Crystal  Symmetry  Functional  Figure of merit ρλ along the optimal transport axis [×10⁻¹⁶ Ω m²]
GeP3Sr2  R-3m, rhombohedral  ML-r2SCAN  21.4
Sc2CuGa2  C2/m  ML-r2SCAN  16.0
NbS6V2  C2/m, monoclinic  ML-r2SCAN+rVV10  26.2
Hf2Cr4Si3C3  C2/c  ML-r2SCAN  23.7
Ag2CaNi2  C2/m, monoclinic  ML-r2SCAN  12.6
Ge2Ni2Sr  I4/mmm, tetragonal  ML-r2SCAN  9.9
Au3GeMg15Zn5Zr4  P2_1/m, monoclinic  ML-r2SCAN  19.0
LaCu2Ir4Si  Pmm2  ML-r2SCAN  12.0
Ag5Au4Zn4  I4/m, tetragonal  ML-r2SCAN  10.8
CMnSTa  P-3m1, trigonal  ML-r2SCAN  22.0
Eu3Lu4Al12  P63/mmc  ML-r2SCAN  24.5
GaPd6Y  P4/mmm, tetragonal  ML-r2SCAN  14.7
Ti3Cu4Ni15Pt4  P21/m  ML-r2SCAN  14.3
Ca2Ga3HfPt4  P-4m2, tetragonal  ML-r2SCAN  17.9
CaZnF5  C2/c  ML-r2SCAN  29.0
GaRuTi6  I4/mmm, tetragonal  ML-r2SCAN  15.6
Bi2GaRu3Ta2  Pmmm, orthorhombic  ML-r2SCAN  13.9
BaGeLaSi  Amm2, orthorhombic  ML-r2SCAN  23.8
AlAu7Fe24Sr8  I4mm, tetragonal  ML-r2SCAN  22.0
Au5Al  P-62m  ML-r2SCAN  10.2
YPd2Zr2  P4/nmm  ML-r2SCAN  13.5
InLa2Sn4  P2_1/m, monoclinic  ML-r2SCAN  23.6
Ga4NiZn4  I4/mmm, tetragonal  ML-r2SCAN  7.9
ScNi5Si2  Immm  ML-r2SCAN  12.3
AuCa5In2  I4/mcm, tetragonal  ML-r2SCAN  23.8
AgAs6MgSe12  C2, monoclinic  ML-r2SCAN  63.1
Au4Ge  Cmmm, orthorhombic  ML-r2SCAN  10.3
BRh2Zn  Cmcm, orthorhombic  ML-r2SCAN  9.3
GeScZr  Pnma, orthorhombic  ML-r2SCAN  19.7
N2SSmZr4  P-6m2, hexagonal  ML-r2SCAN  16.5
S4Th6Zn  Cmcm, orthorhombic  ML-r2SCAN  18.6
Ba5Cd4Ge7Tb3  P4/nmm, tetragonal  ML-r2SCAN  43.8